## SrNi4Bi12 (Im-3)
ML-r²SCAN+rVV10 results
formation energy: -0.1 eV per atom

## Y2Se3 (Pnma), (101) surface, from the bulk band edges
ML-HSE06 results
VBM depth below vacuum: 5.9 eV